1. MnCr2O4 [P-4]: ML-HSE06, on the structure from r2SCAN+U ε∞ 4.6
2. TlC2N7O6 [P-1], (100) surface plane, from the bulk band edges: ML-HSE06 ionization potential 8.0 eV